ML estimates (not simulated directly).

With ML-RPBE, we obtain for the (110) surface of SnZnP2 (space group I-42d, no. 122) an E_ads(N) from RPBE of 0.95 eV. With ML-RPBE, we obtain for the (101) surface of Fe5Rh2Pd2 (space group C2/m) an E_ads(H) from RPBE of -0.41 eV. With ML-r²SCAN, we obtain for the (111) surface of V2Ce (space group Cm, no. 8) a DFT-r2SCAN NH3 adsorption energy of -0.98 eV. With ML-RPBE, we obtain for the (10-10) surface of SrCaNi3 (space group P6/mmm) an E_ads of OH (RPBE) of -1.65 eV. With ML-r²SCAN, we obtain for the (010) surface of NiLa4S3 (space group P2/c, no. 13) a DFT-r2SCAN CO adsorption energy of -2.14 eV. With ML-RPBE, we obtain for the (121) surface of SnAlCuGeN4 (space group I-4, no. 82) an E_ads of OH (RPBE) of -0.63 eV. With ML-RPBE, we obtain for the (101) surface of InMg3AgS5 (space group C2221, no. 20) an E_ads of OH (RPBE) of 0.42 eV. Calculations on the (110) surface of Sn3Pd13Ni4 (space group P4mm, no. 99) with ML-r²SCAN yield a r2SCAN-calculated sulfur adsorption energy ΔE_S of -1.90 eV. Calculations on the (201) surface of Pt6BaU (space group P4/mmm, no. 123) with ML-RPBE yield an E_ads(N) from RPBE of 0.13 eV. Calculations on the (121) surface of Cd7Gd2 (space group P4/m, no. 83) with ML-RPBE yield an E_ads of CO (RPBE) of -0.77 eV. Calculations on the (100) surface of Pb7Se8 (space group Fm-3m) with an ML model of the study of adsorption in HSE06 (starting from r2SCAN's structures) yield an E_ads(H) from HSE06 of 0.29 eV. Calculations on the (100) surface of ZnRhCoV (space group P4mm, no. 99) with ML-r²SCAN yield a r2SCAN-calculated hydrogen adsorption energy ΔE_H of -0.82 eV. Calculations on the (01-15) surface of Ni6Y2B (space group R-3m, no. 166) with ML-BEEF-vdW, on RPBE's structures yield an adsorption energy ΔE_H calculated with the BEEF-vdW functional of -0.76 eV. With ML-RPBE, we obtain for the (001) surface of InCa2Si (space group Amm2, no. 38) an E_ads(O) from RPBE of -1.32 eV. Calculations on the (0001) surface of Ag2PdV2N (space group P-3m1, no. 164) with ML-r²SCAN yield a r2SCAN-calculated hydrogen adsorption energy ΔE_H of 0.11 eV. With ML-RPBE, we obtain for the (11-21) surface of Y3Au2Zn3 (space group P-62m) an E_ads(C) from RPBE of 2.36 eV. With ML-RPBE, we obtain for the (110) surface of Ga3AuBa (space group I4mm, no. 107) an E_ads(O) from RPBE of -0.78 eV. With ML-RPBE, we obtain for the (0001) surface of Rh6Ti5Sb3 (space group R3m, no. 160) an E_ads of OH (RPBE) of -1.27 eV. Calculations on the (210) surface of AlNbB2 (space group Pnma, no. 62) with an ML model of the study of adsorption in HSE06 (starting from r2SCAN's structures) yield an E_ads(H) from HSE06 of -0.75 eV. With an ML model of the study of adsorption in HSE06+D4 (starting from r2SCAN's structures), we obtain for the (0001) surface of TaS (space group P-3m1) an energy of adsorption of CO from the D4-corrected HSE06 hybrid functional of -0.24 eV. Calculations on the (100) surface of Ta3Mn6Co9Ge2 (space group Pmma) with an ML model of the study of adsorption in HSE06+D4 (starting from r2SCAN's structures) yield an adsorption energy of oxygen from HSE06 with the D4 dispersion correction of -1.74 eV. With ML-RPBE, we obtain for the (10-17) surface of IrZn (space group R-3m, no. 166) an E_ads(H) from RPBE of -0.50 eV. Calculations on the (110) surface of Mo7Hf (space group Im-3m, no. 229) with ML-RPBE yield an E_ads(Cl) from RPBE of -1.84 eV. Calculations on the (120) surface of Sn6Li8GeTe5 (space group P41, no. 76) with ML-RPBE yield an E_ads(H) from RPBE of 0.22 eV.